Output of a DFT surrogate for real and hypothetical materials

According to ML-r²SCAN+U, nickel platinum oxide (Ni2PtO4) (P21) has a predicted Eg of 1.8 eV.

At the ML-DFT (PBEsol) level, aluminum nickel boride (Al2Ni3B) (P63/mmc) shows a predicted Eg of 0.0 eV.

According to ML-r2SCAN meta-GGA, KLiNaPS4 (I-4) has a predicted Eg of 3.1 eV.

According to ML-r2SCAN meta-GGA, the Er-Pd-Ga compound Er2PdGa3 (Cm) (remark: 4f levels left out) has a predicted Eg of 0.0 eV.

According to ML-r²SCAN+U, CrGeSbO6 (Pbca) has a predicted Eg of 2.3 eV.

According to ML-r2SCAN meta-GGA, strontium lanthanum carbide (Sr4La5C18) (R32) has a predicted Eg of 0.0 eV.

According to ML-r2SCAN meta-GGA, CaMnAgP (P4/nmm) has a predicted Eg of 0.0 eV.

According to ML-r²SCAN+rVV10, MnGe3Se4 (Cmmm) has a predicted Eg of 0.1 eV.

At the ML-r2SCAN meta-GGA level, IrGe32Si31 (P-43m) shows a predicted Eg of 0.0 eV.

According to ML-r2SCAN meta-GGA, Sr4ZnIn2 (R-3m) has a predicted Eg of 0.0 eV.

According to ML-r2SCAN meta-GGA, Sc3CrIr3Ru2 (Pmmm) has a predicted Eg of 0.0 eV.

At the ML-r2SCAN meta-GGA level, nickel cobalt antimonide (Ni2CoSb) (P-3m1) shows a predicted Eg of 0.0 eV.